compound	method	remark	estimated band gap energy by the Tauc method [eV]
amorphous Se93Bi7 oxide	ML-r2SCAN with HSE06's shift	a learned potential made the glass; this method failed a lab check	4.21
amorphous B65Si35 oxynitride with 11% N	ML-r2SCAN with HSE06's shift	a learned potential made the glass; this method failed a lab check	6.07
glassy Si$_{0.5}$Nb$_{0.29}$Al$_{0.21}$O$_{x}$N$_{y}$ (N/(N+O) = 0.06)	ML-r2SCAN with HSE06's shift	a learned potential made the glass; this method failed a lab check	4.33
glassy Si$_{0.62}$B$_{0.21}$Al$_{0.17}$O$_{x}$N$_{y}$ (N/(N+O) = 0.39)	ML-r2SCAN with HSE06's shift	a learned potential made the glass; this method failed a lab check	5.36
glassy Sc$_{0.36}$B$_{0.35}$Zr$_{0.16}$Hf$_{0.13}$O$_{1.645}$	ML-r2SCAN with HSE06's shift	a learned potential made the glass; this method failed a lab check	5.53
amorphous Al41Y31B16Si12 oxide	ML-r2SCAN with HSE06's shift	a learned potential made the glass; this method failed a lab check	6.18
glassy Zr$_{0.7}$W$_{0.3}$O$_{2.3}$	ML-r2SCAN with HSE06's shift	a learned potential made the glass; this method failed a lab check	4.19
amorphous Sb34Se39Ga27	ML-r2SCAN with HSE06's shift	a learned potential made the glass; this method failed a lab check	0.77
glassy Al$_{0.43}$Si$_{0.4}$Na$_{0.17}$O$_{x}$N$_{y}$ (N/(N+O) = 0.28)	ML-r2SCAN with HSE06's shift	a learned potential made the glass; this method failed a lab check	5.18
amorphous S70Hf30 oxide	ML-r2SCAN with HSE06's shift	a learned potential made the glass; this method failed a lab check	6.09
glassy Hf$_{20}$Se$_{25}$Te$_{55}$	ML-r2SCAN with HSE06's shift	a learned potential made the glass; this method failed a lab check	1.04
glassy Si$_{0.82}$Zr$_{0.15}$Te$_{0.03}$O$_{x}$N$_{y}$ (N/(N+O) = 0.72)	ML-r2SCAN with HSE06's shift	a learned potential made the glass; this method failed a lab check	3.51
glassy Ti$_{0.61}$Y$_{0.23}$Lu$_{0.16}$O$_{1.805}$	ML-r2SCAN with HSE06's shift	a learned potential made the glass; this method failed a lab check	4.28
amorphous La76Co13Si11 oxide	ML-r2SCAN with HSE06's shift	a learned potential made the glass; this method failed a lab check	4.38
amorphous Sb47As17Se36	ML-r2SCAN with HSE06's shift	a learned potential made the glass; this method failed a lab check	0.62
glassy Hf$_{0.88}$Pb$_{0.12}$O$_{1.88}$	ML-r2SCAN with HSE06's shift	a learned potential made the glass; this method failed a lab check	4.46
glassy Hf$_{0.55}$Sr$_{0.45}$O$_{x}$N$_{y}$ (N/(N+O) = 0.5)	ML-r2SCAN with HSE06's shift	a learned potential made the glass; this method failed a lab check	3.12
glassy As$_{15}$Ge$_{41}$S$_{32}$Te$_{12}$	ML-r2SCAN with HSE06's shift	a learned potential made the glass; this method failed a lab check	0.76
amorphous Ta64B36 oxide	ML-r2SCAN with HSE06's shift	a learned potential made the glass; this method failed a lab check	4.83
amorphous Si46Te30Na24 oxide	ML-r2SCAN with HSE06's shift	a learned potential made the glass; this method failed a lab check	4.06
glassy Si$_{0.82}$Al$_{0.13}$P$_{0.05}$O$_{1.96}$	ML-r2SCAN with HSE06's shift	a learned potential made the glass; this method failed a lab check	7.38
amorphous Al4Se38B58	ML-r2SCAN with HSE06's shift	a learned potential made the glass; this method failed a lab check	2.56
glassy Al$_{0.73}$Si$_{0.27}$O$_{x}$N$_{y}$ (N/(N+O) = 0.43)	ML-r2SCAN with HSE06's shift	a learned potential made the glass; this method failed a lab check	4.79
amorphous Y35Co34Zr21Al10 oxide	ML-r2SCAN with HSE06's shift	a learned potential made the glass; this method failed a lab check	4.23